Learned estimates of DFT results for real and hypothetical materials (not first-principles results).

formula & space group & method & result \\
\hline
CaSb3F15 & P212121 & ML-DFT (r2SCAN) & electronic part of the relative permittivity (εel) 2.17 \\
NaCrF6 & Pnma & ML-hybrid DFT (HSE06) & electronic part of the relative permittivity (εel) 2.29 \\
Mn3O2(TeO3)2 & C2/c & ML-hybrid DFT (HSE06) & electronic part of the relative permittivity (εel) 4.16 \\
Au2 In5 O20 Sc3 Ta2 & Pmma & ML-hybrid DFT (HSE06) & electronic part of the relative permittivity (εel) 4.68 \\
I5 N5 Ti2 Zr3 & P4/nmm & ML-hybrid DFT (HSE06) & electronic part of the relative permittivity (εel) 6.84 \\
In1 N3 Po1 S5 Zn3 & C2/m & ML-r²SCAN and r²SCAN+rVV10 & electronic part of the relative permittivity (εel) 6.84 \\
CsAuS & Cmcm & ML-hybrid DFT (HSE06) & electronic part of the relative permittivity (εel) 4.09 \\
Na3 Se3 Y1 & Pnn2 & ML-DFT (r2SCAN) & electronic contribution to the dielectric constant from r2SCAN 4.62 \\
Ca3CdPt4F24 & R-3 & ML-hybrid DFT (HSE06) & electronic part of the relative permittivity (εel) 2.39 \\
La2Th2O7 & R-3m & ML-r²SCAN+U and HSE06 & electronic part of the relative permittivity (εel) 4.05 \\
Ca2 P4 Si1 Sn1 & I-4 & ML-DFT (r2SCAN) & electronic contribution to the dielectric constant from r2SCAN 8.2 \\
Ge1 Mg2 P4 Sn1 & I-4 & ML-r²SCANh & electronic part of the relative permittivity (εel) 7.86 \\
RbAl4F13 & I-4 & ML-hybrid DFT (HSE06) & electronic part of the relative permittivity (εel) 1.86 \\
Fe2ZrO5 & C2/c & ML-r²SCAN+U and HSE06 & electronic part of the relative permittivity (εel) 5.15 \\
Pb7In16HfO40 & Fmm2 & ML-PBEsol+U & electronic part of the relative permittivity (εel) 5.75 \\
O11 Sb2 Ti4 & C2/c & ML-DFT (r2SCAN) & electronic contribution to the dielectric constant from r2SCAN 5.89 \\
Au3 Gd1 O6 & C2/c & ML-HSE06, on the structure from r²SCAN & high-frequency dielectric constant (HSE06) 5.65 \\
K1 O2 Y1 & R-3m & ML-DFT (r2SCAN) & electronic part of the relative permittivity (εel) 3.34 \\
Sr3AgOsO6 & R-3c & ML-DFT (r2SCAN) & electronic part of the relative permittivity (εel) 4.89 \\
AlTiTaO6 & Pnc2 & ML-DFT (r2SCAN) & electronic part of the relative permittivity (εel) 5.06 \\
potassium hexachlorohafnate (K₂HfCl₆) & Fm-3m & ML-hybrid DFT (HSE06) & electronic part of the relative permittivity (εel) 2.78 \\
Bi1 Mg1 O3 & R3 & ML-DFT (r2SCAN) & electronic contribution to the dielectric constant from r2SCAN 5.14 \\
Cs2 O13 Te1 V4 & P1 & ML-HSE06, on the structure from HSEsol & high-frequency dielectric constant (HSE06) 3.28 \\
Ba3 Fe4 O11 Sr3 & Cm & ML-r²SCAN and HSE06 & electronic part of the relative permittivity (εel) 4.50 \\
barium orthogermanate (Ba₂GeO₄) & Pnma & ML-r²SCANh & electronic part of the relative permittivity (εel) 3.33 \\
Cu2SiSeS2 & Imm2 & ML-DFT (r2SCAN) & electronic part of the relative permittivity (εel) 8.7 \\
orthorhombic nickel arsenate & - & ML-r²SCAN+U and HSE06 & electronic part of the relative permittivity (εel) 3.77 \\
Ba3 Li14 O23 Zr5 & Pmn2₁ & ML-DFT (r2SCAN) & electronic contribution to the dielectric constant from r2SCAN 3.56 \\
Li2 O7 Pd1 V2 & Imma & ML-DFT (r2SCAN) & electronic part of the relative permittivity (εel) 4.42 \\
NaLiSnF6 & Pm & ML-hybrid DFT (HSE06) & electronic part of the relative permittivity (εel) 1.96 \\
tantalum pentoxide (Ta₂O₅) & C2/c & ML-hybrid DFT (HSE06) & electronic part of the relative permittivity (εel) 4.69 \\
Sr2MgIrO6 & R-3 & ML-hybrid DFT (HSE06) & electronic part of the relative permittivity (εel) 5.19 \\